Machine-learning estimates (not simulated directly)

amorphous Hf63La18Ba14Nb5 oxide
functional: ML-DFT-r2SCAN
remark: a learned potential made the glass
static relative permittivity εr: 18.8

amorphous Zn₀.₃₈In₀.₃₈Sn₀.₂₂Ge₀.₀₂O₁.₄₃
functional: ML-DFT-r2SCAN
remark: a learned potential made the glass
static relative permittivity εr: 15.1

amorphous Nb42H30C18N10 at 2.464 g/cm³
functional: ML-DFT-r2SCAN
remark: a learned potential made the glass
static relative permittivity εr: 15.9

amorphous Se₀.₆₈Ag₀.₃₂
functional: ML-DFT-r2SCAN
remark: a learned potential made the glass
static relative permittivity εr: 21.1

amorphous Ta₀.₆₃Nb₀.₂₅La₀.₁₂O₂.₃₈
functional: ML-DFT-r2SCAN
remark: a learned potential made the glass
static relative permittivity εr: 20.3

amorphous Ta₀.₇₇La₀.₂₃O₂.₂₇
functional: ML-DFT-r2SCAN
remark: a learned potential made the glass
static relative permittivity εr: 19.6

amorphous Ti₀.₆₆Ta₀.₃₄O₂.₁₇
functional: ML-DFT-r2SCAN
remark: a learned potential made the glass
static relative permittivity εr: 26.1

amorphous Se₀.₃₄Ga₀.₃₃Ti₀.₂₂Ge₀.₁₁
functional: ML-DFT-r2SCAN
remark: a learned potential made the glass
static relative permittivity εr: 18.4

amorphous zirconium barium lutetium oxynitride (Zr₀.₆₂Ba₀.₂₈Lu₀.₁O₀.₆₈₄N₀.₆₅₇)
functional: ML-DFT-r2SCAN
remark: a learned potential made the glass
static relative permittivity εr: 21.5

amorphous Hf58Si29Al13 oxide
functional: ML-DFT-r2SCAN
remark: a learned potential made the glass
static relative permittivity εr: 12.0

amorphous Zn73Ta23Sb4 oxide
functional: ML-DFT-r2SCAN
remark: a learned potential made the glass
static relative permittivity εr: 15.8

amorphous W₀.₄₅In₀.₄₄Sn₀.₀₈Al₀.₀₃O₂.₂₂
functional: ML-DFT-r2SCAN
remark: a learned potential made the glass
static relative permittivity εr: 13.0

amorphous Zr₀.₇₆Nb₀.₂₄O₂.₁₂
functional: ML-DFT-r2SCAN
remark: a learned potential made the glass
static relative permittivity εr: 24.2

amorphous Ba₀.₃₆Nb₀.₃₅Ta₀.₂₉O₁.₉₆
functional: ML-DFT-r2SCAN
remark: a learned potential made the glass
static relative permittivity εr: 15.7

amorphous Sn₀.₃₃In₀.₃₁Ga₀.₂₅Hf₀.₁₁O₁.₇₂
functional: ML-DFT-r2SCAN
remark: a learned potential made the glass
static relative permittivity εr: 15.0

amorphous Si₀.₈P₀.₁₆Mg₀.₀₄O₂.₀₄
functional: ML-DFT-r2SCAN
remark: a learned potential made the glass
static relative permittivity εr: 4.06